Estimates for ideal, clean interfaces

| Formula | Method | Remark | Work of separation [J/m²] |
|---|---|---|---|
| P4/mmm TiAlN2(001) [rock salt (100)] on Fdd2 Sr3As4(010) | ML-r2SCAN+rVV10 | this method failed a lab check: work of separation | 0.79 |
| Pm-3m TmAu(110) on P63/mmc NiAs(10-11) | ML-r2SCAN+rVV10 | - | 2.8 |
| MgBe$_2$N$_2$ (0001) (P$\bar{3}$m1) covered by Ti$_3$Ge (101) (I$\bar{4}$) | ML-r2SCAN+rVV10 | this method failed a lab check: work of separation | 1.59 |
| R-3m Sr2NI(11-20) on Fd-3m Si(111) | ML-r2SCAN+rVV10 | - | 1.61 |
| C2/m Hf2Te(001) on C2/m As2Te3(001) | ML-r2SCAN+rVV10 | this method failed a lab check: work of separation | 0.87 |
| Ni$_3$N (0001) (P6$_3$22) covered by Cu$_3$Al (100) (Pmmn) | ML-r2SCAN+rVV10 | - | 4.41 |
| ThGe (100) (Fm$\bar{3}$m) covered by Pd (100) (Fm$\bar{3}$m) | ML-r2SCAN+rVV10 | - | 3.78 |
| Pnma HfSi(210) on Pmmn CuTe(001) | ML-r2SCAN+rVV10 | - | 0.76 |
| Pm-3n Cr3Si(110) on Pm-3m TbHg(110) | ML-r2SCAN+rVV10 | - | 3.48 |
| Ba (110)/rhombohedral MoB2-type MoB$_2$ (01$\bar{1}$2) interface | ML-r2SCAN+rVV10 | this method has passed no lab check, and failed one on pairs that react | 2.2 |
| Fm-3m ScSb(100) on Pm-3n Nb3Ge(100) | ML-r2SCAN+rVV10 | - | 1.93 |
| Rb$_2$PbCl$_6$ (110) (Fm$\bar{3}$m) covered by ZrS$_3$ (001) (P2$_1$/m) | ML-r2SCAN+rVV10 | - | 0.19 |
| Ti$_3$AlC (100) (Pm$\bar{3}$m) covered by Al (100) (Fm$\bar{3}$m) | ML-r2SCAN+rVV10 | - | 2.71 |
| Fm-3m Tl2PtCl6(100) on C2/c LiTa3O8(010) | ML-r2SCAN+rVV10 | - | 0.32 |
| HfO$_2$ (100) (Pca2$_1$) covered by Sr$_2$Si (100) (Pnma) | ML-r2SCAN+rVV10 | - | 0.99 |
| La$_4$Ti$_3$O$_{12}$ (10$\bar{1}$4) (R$\bar{3}$) covered by NbGa$_3$ (001) (I4/mmm) | ML-r2SCAN+rVV10 | this method failed a lab check: work of separation | 1.24 |